ML-r2SCAN+rVV10 gives melt-quenched amorphous Ta0.14Te0.65Se0.21 (remark: a learned potential made the glass) an E of 21.7 GPa.
ML-r2SCAN+rVV10 gives melt-quenched amorphous B0.69Ga0.19Si0.12O1.56 (remark: a learned potential made the glass) an E of 38.8 GPa.
ML-r2SCAN+rVV10 gives melt-quenched amorphous Ba0.26Ge0.1Se0.64 (remark: a learned potential made the glass) an E of 23.9 GPa.
ML-r2SCAN+rVV10 predicts that melt-quenched amorphous Si0.56Y0.38Ca0.06O1.75 (remark: a learned potential made the glass) has an E of 86 GPa.
ML-r2SCAN+rVV10 gives melt-quenched amorphous Ga0.41Sb0.1Se0.49 (remark: a learned potential made the glass) an E of 42.5 GPa.
ML-r2SCAN+rVV10 gives melt-quenched amorphous Zr0.58Ga0.21Al0.17Hf0.04O1.81 (remark: a learned potential made the glass) an E of 137 GPa.
ML-r2SCAN+rVV10 predicts that amorphous Al35Se54In11 (remark: a learned potential made the glass) has an E of 44.4 GPa.
ML-r2SCAN meta-GGA gives a-Ni0.69Hf0.26Al0.05 (remark: a learned potential made the glass; the modulus is about 15% above a fully relaxed glass's) an E of 119 GPa.
ML-r2SCAN+rVV10 gives melt-quenched amorphous Ge0.55Ga0.45O1.775 (remark: a learned potential made the glass) an E of 72 GPa.
ML-r2SCAN+rVV10 predicts that melt-quenched amorphous Sn0.57Zr0.24In0.19O1.905 (remark: a learned potential made the glass) has an E of 126 GPa.
ML-r2SCAN+rVV10 predicts that melt-quenched amorphous Sn0.2C0.28Se0.52 (remark: a learned potential made the glass) has an E of 23.3 GPa.
ML-r2SCAN+rVV10 predicts that melt-quenched amorphous Sn0.59Zn0.22In0.19O1.69 (remark: a learned potential made the glass) has an E of 119 GPa.
ML-r2SCAN meta-GGA predicts that a-Ta0.39Ti0.38Si0.23 (remark: a learned potential made the glass; the modulus is about 15% above a fully relaxed glass's) has an E of 154 GPa.
ML-r2SCAN+rVV10 gives melt-quenched amorphous Si0.59Ta0.24Mg0.17O1.95 (remark: a learned potential made the glass) an E of 75 GPa.
ML-r2SCAN+rVV10 gives melt-quenched amorphous B0.35C0.65 (2.221 g/cc) (remark: a learned potential made the glass) an E of 262 GPa.
ML-r2SCAN+rVV10 predicts that melt-quenched amorphous Sb0.54Te0.42Se0.04 (remark: a learned potential made the glass) has an E of 23.2 GPa.